{"compound": "Br1 N1 Si1", "space_group": "P6mm", "method": "ML-r2SCAN and r2SCAN+rVV10", "static k value": 5.87}
{"compound": "B5 Dy3 O12", "space_group": "C2", "method": "ML-r2SCANh", "static k value": 10.3}
{"compound": "Ba4 Mo3 O15 Rh1", "space_group": "P42/mnm", "method": "ML-DFT-r2SCAN", "static k value": 22.1}
{"compound": "Ge1 Mn1 O12 Ti4", "space_group": "Cmmm", "method": "ML-r2SCAN+U and HSE06", "static k value": 63.6}
{"compound": "Se4 Sr1 Y2", "space_group": "Pnma", "method": "ML-r2SCAN and r2SCAN+rVV10", "static k value": 15.1}
{"compound": "Ba2 Fe1 O6 Te1", "space_group": "I4/mmm", "method": "ML-r2SCAN+U and HSE06", "static k value": 17.3}
{"compound": "Au1 Br6 Tl1", "space_group": "P-1", "method": "ML-r2SCAN and r2SCAN+rVV10", "static k value": 8.8}
{"compound": "Ba6 Co3 O19 Ta3 Zn1", "space_group": "P-1", "method": "ML-r2SCAN+U", "static k value": 35.9}
{"compound": "Cr2 F12 Pd1", "space_group": "P-1", "method": "ML-r2SCAN+U+rVV10 and HSE06", "static k value": 5.54}
{"compound": "PrVO4", "space_group": "I41/amd", "method": "ML-DFT-r2SCAN", "static k value": 10.9}
{"compound": "Ag2 Mg1 Se2", "space_group": "P-3m1", "method": "ML-r2SCAN and r2SCAN+rVV10", "static k value": 19.7}
{"compound": "Na2Sr2LiSiPd2N5", "space_group": "C2", "method": "ML-r2SCAN and HSE06", "static k value": 13.8}
{"compound": "Ag3 Sb1 Se4", "space_group": "Pmn21", "method": "ML-r2SCAN and r2SCAN+rVV10", "static k value": 12.7}
{"compound": "BAlO3", "space_group": "Pcca", "method": "ML-DFT-r2SCAN", "static k value": 8.2}
{"compound": "Bi2 Ge1 O5", "space_group": "Pnma", "method": "ML-PBEsol+U", "static k value": 37.5}
{"compound": "LiNi(SO4)F", "space_group": "Pnma", "method": "ML-DFT-r2SCAN", "static k value": 7.3}
{"compound": "Sr3Al2Si3O12", "space_group": "C2/m", "method": "ML-r2SCAN0", "static k value": 8.5}
{"compound": "Co1 F6 Th1", "space_group": "R-3", "method": "ML-r2SCAN+U and HSE06", "static k value": 7.1}
{"compound": "Ba4 O6 Zr1", "space_group": "R-3c", "method": "ML-DFT-r2SCAN", "static k value": 26.9}
{"compound": "B2 S4 Sr1", "space_group": "R-3", "method": "ML-DFT-r2SCAN", "static k value": 8.1}
{"compound": "Ba2 O12 Ra1 Te2 W1", "space_group": "P21/c", "method": "ML-r2SCANh", "static k value": 12.9}
{"compound": "KNaLaTaO5", "space_group": "P4/nmm", "method": "ML-DFT-HSE06", "static k value": 13.3}
{"compound": "F6 Sc1 Sn1", "space_group": "R-3", "method": "ML-r2SCAN+U and HSE06", "static k value": 8.8}
{"compound": "Ca2 O6 Ta1 Ti1", "space_group": "P21/m", "method": "ML-r2SCAN+U and HSE06", "static k value": 28.6}